Surrogate-model predictions

ML-r2SCAN+rVV10 gives a hexagonal MoTe2 (0001)/cubic Ar (111) junction a work of separation of 0.16 J/m². ML-r2SCAN+rVV10 gives a B2 NdZn (111)/cubic Laves phase PrMg2 (111) junction a work of separation of 2.1 J/m². ML-r2SCAN+rVV10 predicts that Cu (111)/MgAl2O4 (001) (remark: this method failed a lab check: a work of adhesion's change between two substrates) has a work of separation of 0.75 J/m². ML-r2SCAN+rVV10 predicts that a B2 SmRh (111)/trigonal MgCl2 (0001) junction (remark: this method failed a lab check: work of separation) has a work of separation of 0.48 J/m². ML-r2SCAN+rVV10 predicts that a rutile-type RuO2 (110)/tetragonal Co2B (211) junction has a work of separation of 2.49 J/m². ML-r2SCAN+rVV10 gives a TiSi2 (010) (Cmcm)/orthorhombic YGe (111) junction a work of separation of 2.54 J/m². ML-r2SCAN+rVV10 predicts that an orthorhombic CoB (210)/cubic Mg2Sn (110) junction (remark: this method failed a lab check: work of separation) has a work of separation of 2.16 J/m². ML-r2SCAN+rVV10 gives a face-centered cubic Ag (111)/anti-K2NiF4-type Ca4Bi2O (001) junction (remark: this method failed a lab check: work of separation) a work of separation of 0.98 J/m². ML-r2SCAN+rVV10 predicts that a fcc Cu (110)/orthorhombic BaCeO3 (001) junction (remark: this method failed a lab check: work of separation) has a work of separation of 1.55 J/m². ML-r2SCAN+rVV10 predicts that a tetragonal Y2BiO2 (103)/monoclinic Sc2Si2O7 (110) junction (remark: this method failed a lab check: work of separation) has a work of separation of 1.05 J/m². ML-r2SCAN+rVV10 gives a rhombohedral LaAlO3 (10-11)/hexagonal MoTe2 (0001) junction a work of separation of 0.28 J/m². ML-r2SCAN+rVV10 predicts that a tetragonal V3B2 (100)/cubic AgCl (110) junction (remark: this method failed a lab check: work of separation) has a work of separation of 2.68 J/m². ML-r2SCAN+rVV10 predicts that Ba (110)/Ti-terminated Ti3SiC2 (0001) (remark: this method has passed no lab check, and failed one on pairs that react) has a work of separation of 1.69 J/m². ML-r2SCAN+rVV10 predicts that a fcc Cu (111)/Cu3Au-type VIr3 (111) junction has a work of separation of 4.04 J/m². ML-r2SCAN+rVV10 gives P-421m BaS3(100) on Fm-3m SrS(100) a work of separation of 0.45 J/m². ML-r2SCAN+rVV10 predicts that a cubic ScPd3 (110)/orthorhombic SiS2 (010) junction (remark: this method failed a lab check: work of separation) has a work of separation of 1.18 J/m². ML-r2SCAN+rVV10 predicts that I4/mcm Ta5Si3(101) on Fm-3m Cu(100) has a work of separation of 3.48 J/m². ML-r2SCAN+rVV10 gives Pm-3m TmTl(100) on Cmcm YSi(010) a work of separation of 2.14 J/m². ML-r2SCAN+rVV10 predicts that a cubic PdCu3 (111)/monoclinic Ga4GeO8 (20-1) junction (remark: this method failed a lab check: work of separation) has a work of separation of 0.75 J/m². ML-r2SCAN+rVV10 gives P4/mmm MnIr(110) on Immm Ti3B4(001) a work of separation of 4.02 J/m². ML-r2SCAN+rVV10 predicts that P63/mmc Os(10-10) on Aem2 Bi2TeO5(100) (remark: this method failed a lab check: work of separation) has a work of separation of 1.37 J/m². ML-r2SCAN+rVV10 gives a tetragonal ZrS (001)/cubic TbHg (111) junction a work of separation of 1.49 J/m². ML-r2SCAN+rVV10 predicts that an anti-ThCr2Si2-type Gd2BiO2 (101)/cubic Cs2PtCl6 (110) junction (remark: this method failed a lab check: work of separation) has a work of separation of 1.08 J/m². ML-r2SCAN+rVV10 predicts that a B2 TbZn (100)/cubic BP (110) junction (remark: this method failed a lab check: work of separation) has a work of separation of 2.99 J/m². ML-r2SCAN+rVV10 predicts that a tetragonal KN3 (001)/cubic Cs2GeF6 (110) junction has a work of separation of 0.27 J/m². ML-r2SCAN+rVV10 gives Ag(001) on Ti-ended Ti2GaC(0001) (211 MAX structure) (remark: this method has passed no lab check, and failed one on pairs that react) a work of separation of 3.32 J/m². ML-r2SCAN+rVV10 predicts that a cubic CoAl (110)/rhombohedral BaSiF6 (11-20) junction (remark: this method failed a lab check: work of separation) has a work of separation of 0.39 J/m². ML-r2SCAN+rVV10 gives Fm-3m PaN(111) on P-3m1 SrMg2Bi2(0001) (remark: this method failed a lab check: work of separation) a work of separation of 1.59 J/m². ML-r2SCAN+rVV10 gives a β-BeO2H2 (001)/monoclinic GdNbO4 (110) junction a work of separation of 1.13 J/m². ML-r2SCAN+rVV10 gives P43212 ZnP2(001) on Pnma SrCaSn(100) a work of separation of 1.14 J/m². ML-r2SCAN+rVV10 gives a CrSi2-type NbGe2 (0001)/orthorhombic TiSi (001) junction a work of separation of 2.83 J/m². ML-r2SCAN+rVV10 gives a tetragonal CdZnTe2 (112) [zincblende (110)]/cubic BP (100) junction a work of separation of 1.27 J/m².